compound  functional  remark  separation work [J m-2]
β-In2S3(001)/monoclinic Al2O3(100) interface  ML-r2SCAN+rVV10  this method failed a lab check  0.42